Crystal  Functional  Remark  n-type barrier height [eV]
TiN(100)–ML PbI2 interface  ML-r2SCAN+rVV10 with HSE06 band edges  this method failed a lab check  -0.59
WSi2(110)–ML TiS3 interface  ML-r2SCAN+rVV10 with HSE06 band edges  this method failed a lab check  0.14
TiS2–ML MoSe2 interface  ML-r2SCAN+rVV10 with HSE06 band edges  this method failed a lab check  1.73
Ti(10-11)–ML HfS2 interface  ML-r2SCAN+rVV10 with HSE06 band edges  this method failed a lab check  0.54
Ti2CCl2–ML h-BN interface  ML-r2SCAN+rVV10 with HSE06 band edges  this method failed a lab check  3.68
ZrSiTe–ML SnO interface  ML-r2SCAN+rVV10 with HSE06 band edges  this method failed a lab check  2.22
CoSi2(110)–ML MoSSe (S side down) interface  ML-r2SCAN+rVV10 with HSE06 band edges  this method failed a lab check  0.50
Ni(100)–ML h-BN interface  ML-r2SCAN+rVV10 with HSE06 band edges  this method failed a lab check  2.19
AuIn2(111)–ML GaTe interface  ML-r2SCAN+rVV10 with HSE06 band edges  this method failed a lab check  0.59
NiAl(110)–ML TiS3 interface  ML-r2SCAN+rVV10 with HSE06 band edges  this method failed a lab check  0.12
Re(0001)–ML GeS interface  ML-r2SCAN+rVV10 with HSE06 band edges  this method failed a lab check  0.96
Mo(100)–ML GeS interface  ML-r2SCAN+rVV10 with HSE06 band edges  this method failed a lab check  1.09